Approximate values from a learned model for materials that may not exist:

[ML-RPBE] NdRhSi₃ (I4mm, No. 107), (110)-oriented surface: E_ads of CO (RPBE) = -1.16 eV
[ML-r²SCAN] Ni₂SnO₄ (Fd3̄m, No. 227), (111)-oriented surface: DFT-r2SCAN NH₃ adsorption energy = -1.47 eV
[an ML model of the study of adsorption in HSE06 (starting from r²SCAN's structures)] Mo₂Cd₂C (P3̄m1, No. 164), (0001)-oriented surface: energy of oxygen adsorption with the Heyd–Scuseria–Ernzerhof (HSE06) functional = 1.63 eV
[ML-RPBE] U2Ir6Au5Ge4 (P-4m2), (010) surface: E_ads of HCOO (RPBE) = -0.45 eV
[ML-RPBE] RbAsP₂O₈ (P3̄, No. 147), (0001)-oriented surface: adsorption energy of atomic oxygen at the GGA-RPBE level = 3.90 eV
[ML-RPBE] AcIrMg₃ (I4mm, No. 107), (310)-oriented surface: adsorption energy of atomic hydrogen at the GGA-RPBE level = -0.52 eV
[ML-RPBE] La₂GaRh₃ (R3̄m, No. 166), (0001)-oriented surface: E_ads of NH₂ (RPBE) = -0.55 eV
[an ML model of the study of adsorption in HSE06+D4 (starting from r²SCAN+rVV10's structures)] Y₂SeS₂ (R3̄m, No. 166), (0001)-oriented surface: ΔE_ads(CO) at the HSE06-D4 level = -0.19 eV
[ML-RPBE] YTiZn₂ (P4/mmm, No. 123), (212)-oriented surface: adsorption energy of atomic hydrogen at the GGA-RPBE level = -0.77 eV
[ML-r²SCAN] Hf2S5 (C2/m), (310) surface: DFT-r2SCAN NH₃ adsorption energy = -1.04 eV
[ML-RPBE] TiCr₂Mn₂Sn₄ (C2/m, No. 12), (100)-oriented surface: adsorption energy of atomic oxygen at the GGA-RPBE level = -1.09 eV
[ML-RPBE] Ba₃Fe₅ (Cmcm, No. 63), (010)-oriented surface: adsorption energy of atomic oxygen at the GGA-RPBE level = -1.77 eV
[an ML model of the study of adsorption in HSE06 (starting from r²SCAN's structures)] ZrSc₆Sn (P4/mmm, No. 123), (001)-oriented surface: energy of hydrogen adsorption with the Heyd–Scuseria–Ernzerhof (HSE06) functional = -1.10 eV
[an ML model of the study of adsorption in HSE06 (starting from r²SCAN's structures)] TiSn3Au4C2N6 (I4/mmm), (112) surface: energy of chlorine adsorption with the Heyd–Scuseria–Ernzerhof (HSE06) functional = -0.68 eV
[ML-r²SCAN] CdPo (F-43m), (100) surface: energy of oxygen adsorption with the regularized-restored SCAN (r²SCAN) functional = 2.08 eV
[an ML model of the study of adsorption in HSE06 (starting from r²SCAN's structures)] CaCu₅In (P1, No. 1), (111)-oriented surface: energy of oxygen adsorption with the Heyd–Scuseria–Ernzerhof (HSE06) functional = -0.48 eV
[an ML model of the study of adsorption in HSE06+D4 (starting from r²SCAN's structures)] CaSn₄La₅ (P4/mmm, No. 123), (103)-oriented surface: E_ads(O) from HSE06+D4 = -3.00 eV
[ML-RPBE] Zr₄SiCN₄ (P3m1, No. 156), (011̄3)-oriented surface: adsorption energy of atomic carbon at the GGA-RPBE level = 2.19 eV
[ML-r²SCAN] Sc₂ZrAgIr₄ (Immm, No. 71), (110)-oriented surface: energy of oxygen adsorption with the regularized-restored SCAN (r²SCAN) functional = -1.40 eV
[ML-RPBE] DyZrSn (Pnma, No. 62), (121)-oriented surface: E_ads of CO (RPBE) = -2.48 eV
[ML-RPBE] Pt2Zn (I4/mmm), (112) surface: adsorption energy of atomic sulfur at the GGA-RPBE level = -1.20 eV
[ML-RPBE] La₄Ir₇Ge₆ (Im3̄m, No. 229), (111)-oriented surface: E_ads of OOH (RPBE) = 2.50 eV
[an ML model of the study of adsorption in HSE06+D4 (starting from r²SCAN's structures)] La₃YSn₄O₁₄ (R3̄m, No. 166), (112̄0)-oriented surface: ΔE_ads(OH) at the HSE06-D4 level = -0.26 eV
[ML-RPBE] Fe₅Al₃N₂ (P4/mbm, No. 127), (110)-oriented surface: E_ads of OOH (RPBE) = 2.55 eV